Surrogate-model predictions (not first-principles results):

Zn4P6N12S (space group Cm), neutral Zn vacancy, Zn-rich; ML-r2SCAN; formation energy E_f 5.27 eV
Sr2B10O17 (space group #2), v_Sr^{0} center, Sr-rich; ML-r2SCAN; formation energy E_f 11.92 eV
AsSe (space group R3m), neutral As vacancy, As-rich; ML-r2SCAN+rVV10; formation energy E_f 0.56 eV
W7Mn (space group Cmce), neutral Mn vacancy, Mn-rich; ML-r2SCAN; formation energy E_f 2.50 eV
Te7IrO16 (space group #71), v_O^{0} center, O-rich; ML-r2SCAN; formation energy E_f 1.89 eV
Sc4SeS3 (space group Pm-3m), neutral Se vacancy, Se-rich; ML-r2SCAN; formation energy E_f 3.61 eV
Hf2Mg2Cu2AuZn (space group P-4m2), neutral Zn vacancy, Zn-rich; ML-r2SCAN; formation energy E_f 1.45 eV
AlTiGeO4(AsO4) (space group P31), neutral O vacancy, O-rich; ML-HSE06; formation energy E_f 2.40 eV
CdFe3O13P3 (space group #11), v_Fe^{0} center, Fe-rich; ML-r2SCAN+U; formation energy E_f 8.46 eV
La4ZnIr (space group F-43m), neutral Ir vacancy, Ir-rich; ML-r2SCAN; formation energy E_f 2.73 eV
Heusler InAg2Sc, v_In^{0} center, In-rich; ML-r2SCAN; formation energy E_f 2.08 eV
CuYS2 (space group #10), v_S^{0} center, S-rich; ML-HSE06; formation energy E_f 3.85 eV